Estimates for ideal, clean interfaces

a film of cubic Laves phase YRh$_{2}$(100) on orthorhombic CaTiO$_{3}$(100) was studied in surrogate r2SCAN+rVV10 (remark: this method failed a lab check: work of separation), where its work of separation (WoS) equals 1.77 J m-2.